These calculated values have been blurred a little, so none is exact

monoclinic HfO2, complex of substitutional Al on the Hf sublattice and Sn on the Hf site | approximate HSE06 | binding energy when E_F lies at mid-gap 0.08 eV